{"formula": "Ga0.5625Al0.4375As–ZnS0.5Se0.3125Te0.1875 heterointerface on a (110) Si0.95Ge0.05 substrate", "xc": "ML-HSE06 with spin–orbit coupling", "estimated bandgap of ZnS0.5Se0.3125Te0.1875 [eV]": 2.06}